an ML model of the study of adsorption in HSE06 (starting from r2SCAN's structures) gives the (0001) surface of Tc3Te4 (space group R-3m) a fluorine adsorption energy calculated with the HSE06 hybrid functional of 0.8 eV.
ML-RPBE predicts that a tetragonal NaCuTe(110) slab (space group I4₁md, no. 109) has an adsorption energy of CO calculated with the RPBE functional of -0.5 eV.
an ML model of the study of adsorption in HSE06 (starting from r2SCAN's structures) predicts that a tetragonal N₂ZrAu₂(001) slab (space group I4/mmm, no. 139) has a hydrogen adsorption energy calculated with the HSE06 hybrid functional of -0.2 eV.
ML-r2SCAN gives a tetragonal SiSn₃Ir₆Rh₂(114) slab (space group I4/mmm, no. 139) a S adsorption energy (r2SCAN) of -2.0 eV.
ML-RPBE gives an orthorhombic In₂TeS₂(100) slab (space group Pnma, no. 62) a hydrogen adsorption energy calculated with the RPBE functional of 0.8 eV.
an ML model of the study of adsorption in HSE06+D4 (starting from r2SCAN+rVV10's structures) predicts that a trigonal NbAlGa₃Si₃W₄(0001) slab (space group P3₁12, no. 151) has an energy of adsorption of sulfur from D4-corrected HSE06 of -2.2 eV.
an ML model of the study of adsorption in HSE06 (starting from r2SCAN's structures) gives a tetragonal Sr₂Nb₈O₁₁(001) slab (space group I4/mmm, no. 139) a hydrogen adsorption energy calculated with the HSE06 hybrid functional of -1.1 eV.
ML-RPBE gives a hexagonal LuMn₆Sn₆(101̄1) slab (space group P6/mmm, no. 191) a nitrogen adsorption energy calculated with the RPBE functional of -0.5 eV.
an ML model of the study of adsorption in HSE06+D4 (starting from r2SCAN's structures) predicts that a monoclinic BaLaAl₂Zn₂Ni₂(101̄) slab (space group P2, no. 3) has an E_ads of OH (HSE06+D4) of -1.8 eV.
an ML model of the study of adsorption in HSE06 (starting from r2SCAN's structures) predicts that a cubic Mg₃BeTe₄(111) slab (space group P4̄3m, no. 215) has an oxygen adsorption energy calculated with the HSE06 hybrid functional of 0.3 eV.
ML-RPBE predicts that an orthorhombic Sc₂Fe₁₄Si₈Ni₂₁(010) slab (space group F222, no. 22) has a hydrogen adsorption energy calculated with the RPBE functional of -0.5 eV.
ML-RPBE predicts that the (112) surface of NbNi7 (space group I4/mmm) has an oxygen adsorption energy calculated with the RPBE functional of -0.7 eV.
ML-RPBE gives a triclinic BaTiN₂(101) slab (space group P1̄, no. 2) an adsorption energy of CO calculated with the RPBE functional of -1.2 eV.
ML-r2SCAN gives a monoclinic Zr₂Sc₂In₆CO₇(001) slab (space group Cm, no. 8) an O adsorption energy (r2SCAN) of 0.5 eV.
an ML model of the study of adsorption in HSE06+D4 (starting from r2SCAN's structures) predicts that the (100) surface of PdAuSn (space group Fmmm) has an energy of adsorption of nitrogen from D4-corrected HSE06 of 2.1 eV.
ML-r2SCAN predicts that an orthorhombic Ag₁₃Cd₃(151) slab (space group Amm2, no. 38) has a r²SCAN adsorption energy of OH of 0.1 eV.
ML-RPBE gives a (111)-oriented surface of cubic cobalt (Co) (space group Fm3̄m, no. 225) a carbon adsorption energy calculated with the RPBE functional of 2.3 eV.
an ML model of the study of adsorption in HSE06 (starting from r2SCAN's structures) predicts that a triclinic Pt₂Au₁₃(1̄12) slab (space group P1̄, no. 2) has a hydrogen adsorption energy calculated with the HSE06 hybrid functional of -0.4 eV.
ML-RPBE predicts that a cubic MgAl(100) slab (space group P2₁3, no. 198) has a hydrogen adsorption energy calculated with the RPBE functional of 0.0 eV.
an ML model of the study of adsorption in HSE06+D4 (starting from r2SCAN's structures) predicts that a rhombohedral PtNi₆(101̄7) slab (space group R3̄m, no. 166) has an energy of adsorption of hydrogen from D4-corrected HSE06 of -0.7 eV.
an ML model of the study of adsorption in HSE06 (starting from r2SCAN's structures) gives an orthorhombic Ca₂Pd₂Sn(011) slab (space group Immm, no. 71) a hydrogen adsorption energy calculated with the HSE06 hybrid functional of -0.4 eV.
ML-BEEF-vdW, on RPBE's structures gives a triclinic C₉H₁₂N₂O₆(121) slab (space group P1, no. 1) a H adsorption energy (BEEF-vdW) of 0.4 eV.
an ML model of the study of adsorption in HSE06+D4 (starting from r2SCAN+rVV10's structures) gives a hexagonal Ti₅As₃C(112̄2) slab (space group P6₃/mcm, no. 193) an E_ads of CO (HSE06+D4) of -2.2 eV.
ML-RPBE gives an orthorhombic Lu₂ScSiC(130) slab (space group Cmcm, no. 63) a hydrogen adsorption energy calculated with the RPBE functional of -1.0 eV.
ML-BEEF-vdW, on RPBE's structures gives the (210) surface of ZnGa2S4 (space group I-4) a BEEF-vdW adsorption energy of CH₃ of 0.9 eV.
an ML model of the study of adsorption in HSE06+D4 (starting from r2SCAN's structures) predicts that a triclinic Ga₂Cr₁₁S₁₆(010) slab (space group P1̄, no. 2) has an energy of adsorption of carbon from D4-corrected HSE06 of 3.6 eV.
an ML model of the study of adsorption in HSE06+D4 (starting from r2SCAN's structures) gives a trigonal TiAl₄C₄(0001) slab (space group P3̄m1, no. 164) an energy of adsorption of oxygen from D4-corrected HSE06 of 1.3 eV.
ML-RPBE gives an orthorhombic Fe₇Cu(105) slab (space group Immm, no. 71) a hydrogen adsorption energy calculated with the RPBE functional of -0.6 eV.
ML-r2SCAN predicts that the (11-3) surface of ScV3Zn2 (space group C2/m) has a r²SCAN adsorption energy of OH of -2.4 eV.
ML-RPBE predicts that the (111) surface of CaInGa9Cu4 (space group Fd-3m) has an oxygen adsorption energy calculated with the RPBE functional of -0.4 eV.
ML-RPBE gives a tetragonal Y₂Ta₅CdGa₃C₅(110) slab (space group I4̄m2, no. 119) an oxygen adsorption energy calculated with the RPBE functional of -1.8 eV.
ML-RPBE gives the (11-22) surface of Hf6Ta6C10Se3 (space group P-3m1) a hydrogen adsorption energy calculated with the RPBE functional of -0.3 eV.